Rough figures, taken from calculations and perturbed at random.

Checked the approximate DFT-HSE06 E_bind for neutral pair from neutral constituents (energy released on pairing) for the rhenium-oxygen pair (Re_{W}–O_{Se}) in 2H-tungsten diselenide (remark: the donor level of Re_W is probably too deep) and got about 0.08 eV.
For reference, the approximate DFT-HSE06 E_bind for neutral pair from neutral constituents (energy released on pairing) for Al on Ga's site next to a vacancy of Zn in InGaZnO4 (P2/m, an ordered alloy) (remark: the host may rearrange around Al_Ga–v_Zn(0); Al_Ga–v_Zn can rearrange into a lower defect; the host may rearrange around v_Zn(0)) is 0.29 eV.
The approximate DFT-HSE06 prediction for the E_bind for neutral pair from neutral constituents (energy released on pairing) of the aluminum-aluminum pair (Al_{Si}–Al_{Si}) in diamond cubic silicon is 1.02 eV.
Q: What is the approximate DFT-HSE06 E_bind for neutral pair from neutral constituents (energy released on pairing) for Mn on Ga's site next to interstitial Be in wurtzite GaN (P63mc)? A: 3.1 eV.
If approximate DFT-HSE06 is used for F on N's site next to P on N's site in wurtzite GaN (P63mc), the resulting E_bind for neutral pair from neutral constituents (energy released on pairing) is about 0.3 eV.
The approximate DFT-HSE06 functional places the E_bind for neutral pair from neutral constituents (energy released on pairing) for the tantalum-nitrogen pair (Ta_{Zr}–N_{O}) in monoclinic zirconium dioxide (P2_1/c) at 3.8 eV.
Approximate DFT-HSE06 E_bind for neutral pair from neutral constituents (energy released on pairing) for the nitrogen-carbon pair (N_{B}–C_{B}) in hexagonal boron nitride: 0.44 eV.
For the lanthanum-lanthanum pair (La_{Zr}–La_{Zr}) in zircon (ZrSiO4), the E_bind for neutral pair from neutral constituents (energy released on pairing) expected from approximate DFT-HSE06 is -0.23 eV.
The approximate DFT-HSE06 E_bind for neutral pair from neutral constituents (energy released on pairing) for Sr on Zr's site next to a vacancy of O in monoclinic ZrO2 (P21/c) (remark: the host may rearrange around Sr_Zr(0)) is 6.5 eV.
The predicted E_bind for neutral pair from neutral constituents (energy released on pairing) for Sb on Si's site next to Zn on Si's site in diamond cubic Si (Fd-3m), using approximate DFT-HSE06, is about 1.24 eV.
The E_bind for neutral pair from neutral constituents (energy released on pairing) for the nitrogen-hafnium pair (N_{O}–Hf_{La}) in hexagonal lanthana (remark: a level of Hf_La(0) may be missing), according to approximate DFT-HSE06, is about 2.6 eV.
For Na on Cd's site next to interstitial H in zinc-blende CdTe (F-43m), the E_bind for neutral pair from neutral constituents (energy released on pairing) at the approximate DFT-HSE06 level of theory is 2.2 eV.
